Estimates, from a fitted model

# ML-estimated volume per atom [Å³]; ML-estimated Debye temperature [kelvins]
AgH3Se3O2 (P2_1/c) is 15.64 185
YKSe2 is 28.6 256
Ca5P4 is 23.6 376
Mn4Al3S6F4 is 16.70 359
Ge2Rh is 15.90 340
Ca3TeO6 is 12.93 523
V2H is 9.75 523
Ge(Hg2O3)2 is 14.92 183